Machine-learning estimates for known or invented materials (not simulated directly)

At the ML-r2SCAN+rVV10 level, Ga (010) on Li-terminated LiAlO$_2$ (101) (remark: this method failed a lab check) shows a work of separation of 0.61 J/m2.
At the ML-r2SCAN+rVV10 level, Co (0001) on WSi$_2$ (101) (remark: this method failed a lab check) shows a work of separation of 4.05 J/m2.
According to ML-r2SCAN+rVV10, Al(001) on LaInO3(100) (orthorhombic perovskite structure) (remark: this method failed a lab check) has a work of separation of 1.93 J/m2.
According to ML-r2SCAN+rVV10, Ru (0001) on CaF$_2$ (110) (remark: this method failed a lab check) has a work of separation of 0.60 J/m2.